Machine-learning estimates, not calculations

{"formula": "TiN(100) (Fm-3m) deposited on Na₃OCl(100) (Pm-3m)", "xc": "ML-predicted r2SCAN+rVV10", "remark": "this method failed a lab check: work of separation", "interface separation energy [J/m2]": 1.73}